| Compound | Symmetry | Method | Bulk elastic modulus [GPa] |
|---|---|---|---|
| BaZn(TeO3)Cl2 | Pnma | ML-r²SCAN+U | 37.7 |
| IrPt5 | Cmmm | ML-r²SCAN | 282 |
| neptunium(IV) selenite | P2_1/c | ML-r²SCAN | 42.9 |
| ZrAu7 | I4/mmm | ML-r²SCAN | 154 |